## Sb2PGa3 in Cmc21
ML-DFT (r2SCAN) results
maximum g33 over all directions: 20 mV m/N